Predictions of a model fitted to DFT for materials that may not exist (not simulated directly).

SrAg3GaSe4 (#52), missing Se atom by ML-r²SCAN+rVV10 with HSE06 band edges (remark: further charges may be stable) -> transition level above valence band (0/-1) 1.50 eV
BaIn2O4 (P21/c), Mg on In's site by ML-r²SCAN with HSE06 band edges (remark: further charges may be stable) -> transition level above valence band (0/-1) 0.83 eV